Predictions of a model fitted to DFT (not simulated directly)

Formula; Symmetry; Method; Remark; Result
tetragonal FeCuP; P4/nmm; ML-r2SCAN, quasi-harmonic to first order; -; mean linear thermal expansion at 300 K by r2SCAN 14 10⁻⁶/K
BaxPb1−xTiO3 (x = 0.5)–LaAlO3 heterointerface (substrate: LaAlO3(001)); -; an ML model of a dielectric-dependent hybrid+SOC; this method failed a lab check; electron barrier from the first layer into the second 2.1 eV
monoclinic Cs12(HF)(SH)6(SeH)4Zr; Pm; ML-r2SCAN+rVV10; -; shear modulus 6 GPa
amorphous Nb0.29Zn0.27In0.27Si0.17O1.74; -; ML-r2SCAN+rVV10; a learned potential made the glass; formation energy -2.4 eV/atom